Estimates, from a fitted model

# ML-estimated Poisson ratio; ML-estimated volume per atom [Å³]
Er2Pd2O7 0.30 11.53
CdTiNi2Sb2 0.30 18.49
Zn3Mo3As6P2 0.25 17.38
Mo0.4Ti0.6C1.007 0.20 10.21
Ti4CaAs6O24 0.24 13.38
CaMg(BaO3)2 0.27 14.60
Mg(BrO3)2 0.22 14.64
Cr3AsS2 0.27 15.31
RbLi3SiO4 0.26 11.75
Ti2Ta3S2N3 0.25 12.89
TbBi2S4Br 0.28 24.8
Ti6Li4C7N3 (Fm-3m, #225) 0.21 9.51
Cu2MnSrSe4 (copper manganese strontium selenide) 0.33 22.2
Si3As4 (P63/m) 0.26 22.5